Estimated by a model fitted to DFT

ML-predicted r2SCAN predicts that the Re_Ti–V_Ti complex carrying total charge -1 in TiO2 [I41/amd] (anatase) has a rate-limiting migration barrier of 2.78 eV.

ML-HSE06 predicts that the 0 state of Pd_i in polar orthorhombic HfO2 has a hopping barrier for long-range diffusion of 1.19 eV.